Estimates, from a fitted model

For each compound: ML-estimated bandgap [eV]; ML-estimated modulus of compression [GPa]
Zn0.2In0.8CuSe2: 1.08, 58
K2Cr2CdCuS6: 1.41, 43.9
Sn0.9Ge0.1Te2Se6: 1.11, 26.1
H6RhC6Se2IN2: 2.29, 11.4
tetragonal ErBrO [P4/nmm, #129]: 5.59, 45.7
BaGdCu0.9Ag0.1Se3: 1.97, 49.4
GaAs0.99N0.01: 1.31, 74
monoclinic Rb2Gd4Ag4S9 [C2/m, #12]: 2.22, 51
GdB(TaO4)2: 4.87, 180
Ca2V2ZnO8: 3.08, 87
Ta2IrSn2Pt: 1.25, 176
ZnCe0.5Lu0.5CuS3: 1.70, 67
Yb0.94Gd0.06S2: 1.71, 77
Cu0.3Ag0.001I1.699: 1.00, 10.7
HfCd3In6Se13S: 1.72, 38.2
Zn0.99Cd0.01S: 3.63, 76